Estimates from a network trained on simulations for known or invented materials (not simulated directly).

Q: What does ML-r2SCAN give for Co3Pt deposited on ZrO2 (remark: a learned potential made the glass)?
A: The unrelaxed W_sep is 1.84 J m-2.

Q: What does ML-r2SCAN give for largely disordered Y3Mg deposited on ZrO2, with 2 O/nm² at the interface (remark: a learned potential made the glass)?
A: The unrelaxed W_sep is 4.76 J m-2.